Compound & Functional & Remark & Result \\
\hline
silicon carbide (110) [F$\bar{4}$3m]/silica (10$\bar{1}$0) [P3$_{2}$21], coincidence cell 3 & ML-r2SCAN+rVV10 with HSE06 band edges & - & valence band offset of SiC with respect to SiO$_{2}$ 2.93 eV \\
titanium nitride (001) on top of magnesium silicon nitride (010) & ML-r2SCAN+rVV10 & this method failed a lab check & W$_{sep}$ 1.38 J/m2 \\